Estimated by a model fitted to DFT

With surrogate r2SCAN+rVV10, we obtain for ZrTe5 (010) (Cmcm) on a BaAgP (0001) (P6_3/mmc) substrate (remark: this method failed a lab check: work of separation) a W_sep of 0.63 J/m².
With surrogate r2SCAN+rVV10, we obtain for YNi2 (111) (Fd-3m) on an AuSn4 (001) (Ccce) substrate a W_sep of 2.93 J/m².